# Neural-network predictions for known or invented materials (not first-principles results)

When Fe-B-P-Co glass (29 at.% B, 22 at.% P and 18 at.% Co, balance Fe) is calculated with ML-DFT (r2SCAN) (remark: a learned potential made the glass), the per-atom formation energy is -0.08 eV/atom.
When silicon aluminum tin oxide glass (Si0.84Al0.13Sn0.03O1.935) is calculated with ML-r2SCAN+rVV10 (remark: a learned potential made the glass), the per-atom formation energy is -2.92 eV/atom.
When Co-B-Hf glass (7 at.% B and 5 at.% Hf, balance Co) is calculated with ML-DFT (r2SCAN) (remark: a learned potential made the glass), the per-atom formation energy is 0.05 eV/atom.
We ran ML-r2SCAN+rVV10 on amorphous Ta70Hf23Ni7 oxide (remark: a learned potential made the glass) and found that its per-atom formation energy is -3.13 eV/atom.